Estimates from a network trained on simulations (not simulated directly)

[ML-r2SCAN] La11Co5O24 (C2), at 300 K: heat-carrier mean free path (median) = 23.9 nm